Estimates, from a fitted model

compound | ML-estimated Young's modulus [GPa]
NbNiSb2, 160
Ti2AlO0.5N0.5, 260
Nb5.73Co7.27, 242
Be0.94Mg0.06Ag2SiSe4, 52
ZrMn4C5, 330
Sc3Ga, 98
TiZrON, 304
Fe2As3P4, 251
Ba0.14Sr1.86ZnWO6, 144
LaNi66, 206
NiP2H2SO10, 88
SrIn4Cu, 68
RhN, 268
Ca3Ge, 46.6
SiTi2 (space group I4/mcm), 252
Hf0.9Zr0.1B2, 540